Values estimated by a neural network for possibly hypothetical materials:

glassy Al–Sb–Te (14 at.% Al, 19 at.% Sb and 67 at.% Te)
functional: ML-r²SCAN+rVV10
remark: a learned potential made the glass
mass density ρm: 5.42 g/cc

interface between Ru3Sb and amorphous HfO2
functional: ML-DFT-r2SCAN
remark: a learned potential made the glass
work of separation W_sep without relaxation: 0.54 J/m^2

GaSb–Hg0.3125Zn0.6875S0.0625Te0.9375 heterointerface, coherently strained to (001)-oriented InP
functional: ML-HSE06+SOC
remark: this method failed a lab check
valence-band edge of GaSb above that of Hg0.3125Zn0.6875S0.0625Te0.9375: 0.54 eV

ScAg/4H-SiC(000-1) interface
functional: ML-DFT-r2SCAN
interfacial energy per unit area (γ_int): 1.16 J/m^2

rhombohedral AcSbS3 (R3m), native antimony interstitial, under the most favorable growth conditions for the defect
functional: ML-r²SCAN+rVV10 with HSE06 band edges
remark: further charges may be stable
midgap formation energy: 1.43 eV

Co4NiIr5 (P2/m), (001) surface
functional: ML-DFT-r2SCAN
work function: 4.98 eV

hexagonal AgCoO2(0001) covered by monoclinic NbTe2(20-1)
functional: ML-r²SCAN+rVV10
remark: this method failed a lab check
separation work: 1.35 J/m^2

orthorhombic Zn2Cu5Mg (Immm)
functional: ML-DFT-r2SCAN
predicted band-gap energy: 0.00 eV

tetragonal InGaP2(100) [zincblende (110)] covered by cubic CoSi(100), coincidence cell 3
functional: ML-r²SCAN+rVV10
remark: this method failed a lab check
separation work: 1.57 J/m^2

orthorhombic AlTaO4(001) contacted by orthorhombic Cu2SnTe3(010), coincidence cell 2
functional: ML-r²SCAN+rVV10 with HSE06 band edges
remark: this method failed a lab check
n-SBH: 0.79 eV

monolayer SnSe2 on Pd(110)
functional: ML-r²SCAN+rVV10 with HSE06 band edges
remark: this method failed a lab check
n-SBH: 0.18 eV

1L Sb2Te3 contacted by Ti2CCl2
functional: ML-r²SCAN+rVV10
ideal work of separation (unrelaxed): 0.22 J/m^2

trigonal Lu3Y3SbAsO14 (P-31c), As_Y + Y_As antisite pair, charge: 0
functional: ML-DFT-r2SCAN
swap energy ΔE_swap for two nearby atoms: 2.84 eV

tetragonal Ag2SrSiSe4 (I-42m)
functional: ML-DFT-r2SCAN
ε_elec from r2SCAN: 6.77

triclinic Y3At3Pb4O9 (P-1)
functional: ML-r²SCAN+rVV10
predicted band-gap energy: 1.01 eV

WIr/ZnO(10-10) interface
functional: ML-r²SCAN with HSE06 band edges
remark: this method failed a lab check
n-SBH: -0.01 eV

trigonal InTi2 (0001) (P-3m1)
functional: ML-DFT-r2SCAN
work function: 3.85 eV

orthorhombic NiCs2Cl4 (010) (Fmm2)
functional: ML-r²SCAN+rVV10
ionization potential (IP): 5.34 eV

tetragonal AgAlS2(110) covered by orthorhombic ZrSi(010)
functional: ML-r²SCAN+rVV10
remark: this method failed a lab check
separation work: 1.16 J/m^2

CrSn3As7 (P63/mmc), (10-12) surface
functional: ML-r²SCAN+rVV10
work function: 4.71 eV

monoclinic ReRb2Cs3O6 (C2/m)
functional: ML-DFT-HSE06
predicted band-gap energy: 3.47 eV

glassy SiMgOx (Si:Mg = 64:36)
functional: ML-DFT-r2SCAN
remark: a learned potential made the glass
E_form: -2.91 eV/atom

Yb/6H-SiC(000-1) interface
functional: ML-DFT-r2SCAN
interfacial energy per unit area (γ_int): 1.13 J/m^2

NiInF6 (P-1)
functional: ML-r²SCAN+U and HSE06
high-frequency dielectric constant ε∞: 2.70

Sr0.5Ca0.5Zr0.75Hf0.25O3–LaAl0.75In0.25O3 heterointerface, coherently strained to (001)-oriented NaSbO3
functional: an ML model of a dielectric-dependent hybrid+SOC
remark: this method failed a lab check
conduction-band edge of LaAl0.75In0.25O3 above that of Sr0.5Ca0.5Zr0.75Hf0.25O3: 0.61 eV

hexagonal CuLa3GeS7 (P63), substitutional antimony on the germanium site
functional: ML-r²SCAN with HSE06 band edges
remark: further charges may be stable
ε(-1/0) − Ev: 1.76 eV

triclinic Sn4Ba3Sb6O24 (P1)
functional: ML-DFT-r2SCAN
remark: without LO-TO splitting
top zone-centre optical mode: 759 1/cm

Er2Te2O7 (P2/c)
functional: ML-DFT-r2SCAN
remark: without LO-TO splitting
top zone-centre optical mode: 782 1/cm

tetragonal AuIrCa2P2 (I-42m)
functional: ML-DFT-r2SCAN
K0: 94 GPa

orthorhombic Pt2AuAg (Amm2)
functional: ML-DFT-r2SCAN
ħω_p: 5.86 eV

In0.5625Ga0.4375P0.9375Sb0.0625/In0.1875Al0.8125As on AlP0.5Sb0.5(001)
functional: ML-HSE06+SOC
remark: this method failed a lab check
valence-band edge of In0.5625Ga0.4375P0.9375Sb0.0625 above that of In0.1875Al0.8125As: 0.17 eV

glassy BTiLaHfOx (B:Ti:La:Hf = 57:21:11:11)
functional: ML-r²SCAN+rVV10
remark: a learned potential made the glass
mass density ρm: 4.06 g/cc